Estimated by a model fitted to DFT

compound	method	work of separation per unit area [J/m2]
P6_3mc MgTe (10-10) on P-3m1 ZrSe2 (0001)	ML-estimated r2SCAN+rVV10	0.25
Pmmm KAuO2 (010) on Fm-3m BaF2 (110)	ML-estimated r2SCAN+rVV10	0.52